Estimated by a model fitted to DFT

{"compound": "orthorhombic HfO₂", "space_group": "Pca2₁, No. 29", "system": "nitrogen on the oxygen site paired with an oxygen vacancy (NO–VO)", "method": "ML-estimated HSE06", "remark": "shallow levels aren't counted", "transition level ε(3+/1+) measured from the VBM [eV]": 1.64}
{"compound": "h-BN", "space_group": "P6₃/mmc, No. 194", "system": "iron on the boron site paired with phosphorus on the boron site (FeB–PB)", "method": "ML-estimated HSE06", "remark": "shallow levels aren't counted", "transition level ε(2+/1+) measured from the VBM [eV]": 1.4}
{"compound": "diamond (C)", "system": "aluminum at a substitutional site paired with bismuth at a substitutional site (AlC–BiC)", "method": "estimated HSE06", "remark": "shallow levels aren't counted", "transition level ε(1+/0) measured from the VBM [eV]": 1.65}
{"compound": "CdTe", "system": "boron on the cadmium site paired with a cadmium vacancy (BCd–VCd)", "method": "estimated HSE06", "remark": "shallow levels aren't counted", "transition level ε(1+/1−) measured from the VBM [eV]": 0.34}
{"compound": "zinc blende Si₀.₅Ge₀.₅", "space_group": "F4̄3m, No. 216", "system": "boron on the silicon site paired with barium on the silicon site (BSi–BaSi), an ordered alloy", "method": "ML-HSE06", "remark": "shallow levels aren't counted", "acceptor ionization energy (0/1−) [eV]": 0.17}
{"compound": "beta-Si₃N₄", "space_group": "P6₃/m, No. 176", "system": "lithium interstitial paired with the lithium interstitial (Liᵢ–Liᵢ)", "method": "ML-predicted HSE06", "remark": "shallow levels aren't counted", "transition level ε(0/2−) measured from the VBM [eV]": 5.55}
{"compound": "baddeleyite (ZrO₂)", "system": "arsenic on the oxygen site paired with gallium on the zirconium site (AsO–GaZr)", "method": "ML-estimated HSE06", "remark": "shallow levels aren't counted", "transition level ε(4+/2+) measured from the VBM [eV]": 2.06}
{"compound": "beta-Ga2O3", "space_group": "C2/m", "system": "Ca on Ga's site next to Te on O's site", "method": "ML-predicted HSE06", "remark": "shallow levels aren't counted", "transition level ε(3+/1+) measured from the VBM [eV]": 1.34}
{"compound": "GaN", "system": "sodium on the gallium site paired with niobium on the gallium site (NaGa–NbGa)", "method": "ML-HSE06", "remark": "shallow levels aren't counted", "acceptor ionization energy (0/1−) [eV]": 3.01}
{"compound": "α-quartz SiO2", "space_group": "P3221", "system": "Lu on Si's site next to Zr on Si's site", "method": "ML-HSE06", "remark": "shallow levels aren't counted", "transition level ε(1+/0) measured from the VBM [eV]": 1.02}